MgRh5As2 (Immm); ML-DFT (r2SCAN); elastic stiffness constant C11 249 GPa
HfRuSi (Pnma); ML-DFT (r2SCAN); elastic stiffness constant C11 316 GPa
CaZrSn (P6_3/mmc, No. 194); ML-DFT (r2SCAN); elastic stiffness constant C11 117 GPa
Ag3Sc3MnSe8 (R-3m, No. 166); ML-r2SCAN+rVV10; elastic stiffness constant C11 105 GPa
BaLaTaO5 (Cmc2_1, No. 36); ML-DFT (r2SCAN); elastic stiffness constant C11 231 GPa
Ba6Ca4Y15Mg10 (C2/m, No. 12); ML-DFT (r2SCAN); elastic stiffness constant C11 46 GPa
YWC2 (Pnma); ML-DFT (r2SCAN); elastic stiffness constant C11 380 GPa
La4Ni5Sn (P4/mmm, No. 123); ML-DFT (r2SCAN); elastic stiffness constant C11 104 GPa
Co5Ni16Pt9 (Cmmm, No. 65); ML-DFT (r2SCAN); elastic stiffness constant C11 328 GPa
Nb3V4W2 (P-3m1); ML-DFT (r2SCAN); elastic stiffness constant C11 270 GPa
Mn7GePd4N6 (Pm-3m, No. 221); ML-DFT (r2SCAN); elastic stiffness constant C11 292 GPa
GaPSe2S2 (C2, No. 5); ML-r2SCAN+rVV10; elastic stiffness constant C11 55 GPa
Si11H12FIN4O3 (P1, No. 1); ML-r2SCAN+rVV10; elastic stiffness constant C11 40 GPa
Ag2Pd14Te9 (I4/m); ML-DFT (r2SCAN); elastic stiffness constant C11 149 GPa
La3Zr3GaBi2 (P-62m); ML-DFT (r2SCAN); elastic stiffness constant C11 111 GPa
Ge2H8F2N8O8 (C2/c, No. 15); ML-r2SCAN+rVV10; elastic stiffness constant C11 58 GPa